Surrogate-model predictions

* ferroelectric orthorhombic HfO2, Ag_Hf-Na_Hf pair: ML-HSE06 neutral-state association energy 1.13 eV